Estimated by a model fitted to DFT

4H-silicon carbide, (Sc_Si + Se_Si) complex by ML-HSE06 hybrid DFT => E_bind ((Sc_Si–Se_Si)^{-1} formed from Sc_Si^{-1} + Se_Si^{0}, energy cost of separating the pair) 0.3 eV
alpha-Al2O3 (R-3c), Te on O's site next to a vacancy of O by ML-estimated HSE06 hybrid DFT => E_bind ((Te_O–Va_O)^{0} formed from Te_O^{0} + Va_O^{0}, energy cost of separating the pair) 1.11 eV
HfO2 (Pca21), N migration by the interstitial mechanism, polar orthorhombic, charge +3 by ML-predicted HSE06 hybrid DFT => migration barrier 0.97 eV
zinc-blende indium phosphide (F-43m, cubic), (As_In + Cu_i) complex by ML-predicted HSE06 hybrid DFT (remark: shallow levels aren't counted) => charge-state transition level (+2/+1) referenced to the VBM 0.24 eV
C (Fd-3m), Al on C's site next to interstitial Li by surrogate HSE06 hybrid DFT (remark: shallow levels aren't counted) => charge-state transition level (+1/0) referenced to the VBM 0.29 eV
magnesium oxide (MgO) (Fm-3m, cubic), (Ge_Mg + Li_Mg) complex by ML-HSE06 hybrid DFT (remark: shallow levels aren't counted) => charge-state transition level (+1/−1) referenced to the VBM 4.67 eV
HZO (HfZrO4) (Pc, monoclinic), (As_O + Va_Hf) complex, compositionally ordered alloy by surrogate HSE06 hybrid DFT (remark: shallow levels aren't counted) => charge-state transition level (−3/−5) referenced to the VBM 3.72 eV
monoclinic ZrO2 (P21/c), interstitial Ni next to interstitial O by estimated HSE06 hybrid DFT => E_bind ((Ni_i–O_i)^{-1} formed from Ni_i^{+1} + O_i^{-2}, energy cost of separating the pair) 0.83 eV
c-silicon, (Se_Si + H_i) complex by ML-estimated HSE06 hybrid DFT (remark: shallow levels aren't counted) => charge-state transition level (+1/0) referenced to the VBM 1.04 eV
alpha-tin monoxide (P4/nmm, tetragonal), (Cu_Sn + Va_O) complex by surrogate HSE06 hybrid DFT (remark: shallow levels aren't counted) => charge-state transition level (+1/0) referenced to the VBM 0.5 eV
hexagonal gallium nitride, (Y_Ga + Fe_i) complex by estimated HSE06 hybrid DFT (remark: shallow levels aren't counted) => charge-state transition level (+1/0) referenced to the VBM 2.6 eV
cubic yttrium oxide, (Hf_Y + Zn_Y) complex by ML-predicted HSE06 hybrid DFT (remark: shallow levels aren't counted) => charge-state transition level (−2/−3) referenced to the VBM 5.56 eV